ML-DFT (r2SCAN) gives ordered In0.5Al0.5Mn2 in F-43m a predicted band gap of 0.00 eV. ML-r²SCAN+rVV10 gives SrLu2Se4 in Pnma (at 300 K) an isotopically pure lattice thermal conductivity of 2.27 W/(m K). an ML model of a dielectric-dependent hybrid + SOC predicts that β-Al0.5In0.5GaO3/β-Al0.25Ga1.75O3 on β-Al1.5Ga0.5O3(−201) (remark: this method failed a lab check) has a hole barrier from the first layer into the second of 0.50 eV. ML-DFT (r2SCAN) predicts that Na3WO3N in Pmn2_1 has a static permittivity of 5.00. ML-DFT (r2SCAN) predicts that the Zr4S5 (110) surface in I4/m has a work function of 3.28 eV. ML-DFT (r2SCAN) gives ScKr2F7 in P4mm a hole mass of 4.3 m_e. ML-r²SCAN+rVV10 predicts that KTlF2 in P4/mmm has a mean electron mass of 0.45 electron masses. ML-r²SCAN+rVV10 predicts that LiZnGaAs2 in I212121 (at 300 K) has an isotopically pure lattice thermal conductivity of 6.9 W/(m K). an ML model of a learned potential gives Y17Si22Te61 glass (at.%) a density of 4.54 g/cm³. ML-r²SCAN+rVV10 with HSE06 band edges predicts that R-3m KLaTe2 (10-11) on Fd-3m Ge (111), lattice match 2 has a valence offset (film less substrate) of -1.23 eV. ML-HSE06 + SOC predicts that GaAs0.125Sb0.875/In0.3125Al0.6875As0.75P0.25 on Al0.75Ga0.25As(110) (remark: this method failed a lab check) has an electron barrier from the first layer into the second of 0.12 eV. ML-r²SCAN with HSE06 band edges gives the Pd_Ga defect in BaNdGaO4 in P2_12_12_1 (optimal growth conditions for forming the defect) (remark: further charges may be stable) a formation energy with Fermi level in mid gap of 1.35 eV. ML-DFT (r2SCAN) gives the TaB2/InAlP2 (110) interface an interface energy of 1.19 J/m². ML-r²SCAN+D3 predicts that Ge16Si17S67 glass (at.%) (remark: a learned potential made the glass) has a formation energy of -0.45 eV/atom. ML-DFT (r2SCAN) gives the Ti2Nb4Co9Ir9 (101) surface in Pm an adsorption energy of NH3 by r2SCAN of -1.34 eV. ML-DFT (r2SCAN) gives the α-FeSi2/CdSe (10-10) interface an interface energy of 1.80 J/m². ML-r²SCAN+rVV10 gives an Ir (111) contact to single-layer MoSe2 a unrelaxed work of separation of 1.24 J/m². ML-r²SCAN+rVV10 gives CsAuSe2 in P4/mbm a mean electron mass of 0.77 electron masses. ML-DFT (r2SCAN) predicts that crystalline Co3MoN4 deposited on amorphous HfSiO4, interfacial oxygen 2 nm⁻² (remark: a learned potential made the glass; this method failed a lab check) has an effective work function of 4.90 eV. ML-DFT (r2SCAN) predicts that Y4Pt3Co in Pm has a plasma frequency of 2.64 eV. ML-r²SCAN+rVV10 gives Al2O3–B2O3–GeO2–TiO2 glass (46.8 mol% Al2O3, 14.5 mol% B2O3, 27.4 mol% GeO2, 11.3 mol% TiO2) (remark: a learned potential made the glass) a density of 3.29 g/cm³. ML-hybrid DFT (HSE06) predicts that Si0.53Ta0.42Al0.05O1.51N0.45 glass (remark: a learned potential made the glass) has a predicted gap with tail states of 3.54 eV. ML-hybrid DFT (HSE06) gives Cs2CuSbSe4 in C2/c a predicted band gap of 1.36 eV. ML-r²SCAN+rVV10 gives C14H14CdN2O5 in P-1 a shear modulus of 7.7 GPa. ML-r²SCAN with HSE06 band edges gives MoP on CdSe(0001) (remark: this method failed a lab check) an electron barrier of -0.14 eV. ML-DFT (r2SCAN) gives the (10-14) surface of MgZrN2 in R-3m (from the bulk band edges) an ionization potential of 4.30 eV. ML-DFT (r2SCAN) predicts that Y2PtGa10 in I4/mmm has a plasma frequency of 3.76 eV. ML-DFT (r2SCAN) predicts that crystalline Ta3Hf deposited on amorphous Al2O3, interfacial oxygen 7 nm⁻² (remark: a learned potential made the glass) has a unrelaxed work of separation of 1.92 J/m². ML-DFT (r2SCAN) gives YSc2Sb3 in P-3m1 a shear modulus of 40.4 GPa. ML-r²SCAN+rVV10 predicts that a Mo (100) contact to single-layer MoSe2 has a unrelaxed work of separation of 2.01 J/m². ML-r²SCAN+rVV10 with HSE06 band edges gives Fm-3m LiCl(100) on Pmc21 AlGaN2(110) [wurtzite (10-10)], fit 2 a valence offset (film less substrate) of -1.78 eV. ML-r²SCAN+rVV10 predicts that CuTa2S4 in Pmn2_1 (remark: without LO-TO splitting) has a top optical phonon of 427 cm⁻¹.